Estimates from a network trained on simulations for possibly hypothetical materials (not calculations)

With ML-hybrid DFT (HSE06), we obtain for BaCu₃B₁₀F₂₁ (I-4) a refractive index anisotropy (Δn) of 0.014.
With ML-DFT (r2SCAN), we obtain for Ba₂CaUO₆ (barium calcium uranium oxide) (Cmcm) a refractive index anisotropy (Δn) of 0.026.
With ML-DFT (r2SCAN), we obtain for LiNO2 (Cm) a refractive index anisotropy (Δn) of 0.341.
With ML-hybrid DFT (HSE06), we obtain for Tl₃Au₂F₁₅ (thallium gold fluoride) (P-1) a refractive index anisotropy (Δn) of 0.120.
With ML-DFT (r2SCAN), we obtain for Ba₄TiIr₂O₁₂ (barium titanium iridium oxide) (P6₃mc) a refractive index anisotropy (Δn) of 0.236.
Calculations on CuAsS₃ (R-3) with ML-r2SCAN and r2SCAN+rVV10 yield a refractive index anisotropy (Δn) of 1.102.
With ML-hybrid DFT (HSE06), we obtain for Sm₃As₅O₁₂ (P6₅22) a refractive index anisotropy (Δn) of 0.039.
With ML-r2SCAN, of the electrons alone, at long wavelengths, we obtain for Fr4Rb8O3F6 (P3) a refractive index anisotropy (Δn) of 0.026.
With ML-r2SCAN, of the electrons alone, at long wavelengths, we obtain for Ba₃Zr₂O₇ (barium zirconium oxide) (Fmm2) a refractive index anisotropy (Δn) of 0.025.
With ML-r2SCANh, of the electrons alone, at long wavelengths, we obtain for Sr2Ti3O8 (P31c) a refractive index anisotropy (Δn) of 0.275.
With ML-hybrid DFT (HSE06), we obtain for Li5V2CrAsO11 (C2) a refractive index anisotropy (Δn) of 0.263.
With ML-hybrid DFT (HSE06), we obtain for Mg₂(PO₄)Br (Pna2₁) a refractive index anisotropy (Δn) of 0.027.
Calculations on FrPa2As2I8Cl8 (P-1) with ML-r2SCAN, of the electrons alone, at long wavelengths yield a refractive index anisotropy (Δn) of 0.205.
Calculations on Rb₂Ni₃Se₄ (rubidium nickel selenide) (Fddd) with ML-r2SCAN and r2SCAN+rVV10 yield a refractive index anisotropy (Δn) of 0.572.
With ML-hybrid DFT (HSE06), we obtain for Mg₃O₂S (Cc) a refractive index anisotropy (Δn) of 0.016.
With ML-hybrid DFT (HSE06), we obtain for PbSe₃ (lead selenide) (P-42₁m) a refractive index anisotropy (Δn) of 0.143.